Rough figures, taken from calculations and perturbed at random

Crystal	System	Functional	Remark	Complex binding energy for total charge 0 [eV]
monoclinic HfO2	F interstitial as a nearest neighbour of Sn at a site normally held by Hf	approximate HSE06	Sn_Hf–F_i can rearrange into a lower defect; the host may rearrange around F_i(0); F_i can rearrange into a lower defect	0.06